| compound | symmetry | functional | absorption cross section per unit volume of a small sphere in water from 400 to 700 nm [μm²/μm³] |
|---|---|---|---|
| intermetallic SrIn2PtZn | I4mm | ML-r2SCAN meta-GGA | 24.3 |
| intermetallic Ca3LaAl8 | R3m | ML-r2SCAN meta-GGA | 15.4 |
| BaCaLaYAu | P4/mmm | ML-r2SCAN meta-GGA | 34.0 |
| Y6Ga2P3Te | C2/m | ML-r2SCAN meta-GGA | 15.4 |
| intermetallic MgAg2In2 | P-3m1 | ML-r2SCAN meta-GGA | 8.61 |
| Mg11Ni7Sb4Pd10Au7 | F-43m | ML-r2SCAN meta-GGA | 21.8 |
| Zn5CoPd4RuAu2 | P4mm | ML-r2SCAN meta-GGA | 19.1 |
| BaZnIn6Ga3Pb | R-3m | ML-r2SCAN meta-GGA | 7.45 |
| intermetallic Y3Co2PtZn3 | P3m1 | ML-r2SCAN meta-GGA | 18.6 |
| intermetallic Sc4MgPd3 | Pmmm | ML-r2SCAN meta-GGA | 27.5 |
| InNb6Te3S5 | Pm | ML-r2SCAN meta-GGA | 11.4 |
| Y3AuAl3 | C2/m | ML-r2SCAN meta-GGA | 22.2 |